Estimates for ideal, clean interfaces

crystal, theory, work of separation [J/m^2]
orthorhombic Y3TaO7(110) deposited on hexagonal BaAgP(0001), ML-estimated r2SCAN+rVV10, 0.6